Within ML-r2SCAN+rVV10, TiGeTe4 (No. 146) (remark: without LO-TO splitting) is found to have a highest phonon wavenumber at q = 0 (without LO–TO splitting) of 268 cm-1.